| formula | space group | functional | static dielectric constant |
|---|---|---|---|
| KAlSnTe4 | I-4 | ML-r²SCAN and r²SCAN+rVV10 | 10.4 |